| crystal | symmetry | system | functional | remark | result |
|---|---|---|---|---|---|
| Cu2HgGeS4 | I-42m | As on Ge's site | ML-r2SCAN with HSE06 band edges | further charges may be stable | transition level above valence band (0/-1) 1.09 eV |
| monoclinic Nb2TeSeS2 | P21/m | - | ML-DFT (r2SCAN) | - | estimated band gap 0.00 eV |
| monoclinic K2PdV2O7 | C2/c | - | ML-DFT (r2SCAN) | - | mean lattice thermal conductivity with one isotope of each element at 300 K by the Boltzmann equation in r2SCAN 1.28 W/(m K) |
| glassy AlTaTiOx (Al:Ta:Ti = 56:36:8) | - | - | ML-r2SCAN with HSE06's shift | a learned potential made the glass; this method failed a lab check | estimated Tauc gap 4.55 eV |
| ZrRu2 on BP(110) | - | - | ML-DFT (r2SCAN) | - | interface energy 0.91 J/m² |
| monolayer TiS3 on Ni(100) | - | - | ML-r2SCAN+rVV10 | - | unrelaxed work of separation 3.44 J/m² |
| Pt2Ga3 | P-3m1 | - | ML-PBEsol with spin–orbit coupling | - | phonon-limited resistivity at 300 K 17.7 μΩ cm |
| K2Cr3OF12 | Imm2 | - | ML-r2SCAN+U and HSE06 | - | static dielectric constant 6.8 |